Rough figures, taken from calculations and perturbed at random

## quartz (SiO2) (P3221), complex of a N atom occupying an O site and Sn at a Si site
approximate HSE06 results
complex binding energy, N_O(-1) + Sn_Si(0) → N_O–Sn_Si(-1): 0.45 eV

## θ-Al2O3, interstitial Pt, q = 0
approximate HSE06 results
rate-limiting migration barrier (along [0 1 0]): 1.11 eV

## BN (F-43m), H atom at an interstitial site beside substitutional O on the N sublattice
approximate HSE06 results
binding energy (positive if they attract) (O_N(+1) + H_i(-1) → O_N–H_i(0)): 2.47 eV

## Hf0.5Zr0.5O2 in hafnia's polar orthorhombic form, with Hf and Zr in alternate (001) planes, vacancy left by a missing Zr atom next to the H interstitial
approximate HSE06 results
remark: the host may rearrange around v_Zr–H_i(0)
thermodynamic 0/-1 level above the valence band: 1.22 eV

## wurtzite AlN, S_N substitution
approximate HSE06 results
ε(+1/0) referenced to the valence band edge: 5.16 eV

## diamond cubic Si, complex of Au replacing a Si atom and substitutional Sb on the Si sublattice
approximate HSE06 results
binding energy of the pair in charge state 0: 0.97 eV

## 4H-SiC (P63mc), F at an interstitial site paired with S substituting for C at nearest-neighbour distance
approximate HSE06 results
(0/-1) level measured from the valence band maximum: 3.69 eV

## wurtzite GaN (P63mc), N_i interstitial beside a Sn atom occupying a Ga site
approximate HSE06 results
neutral binding energy: 1.31 eV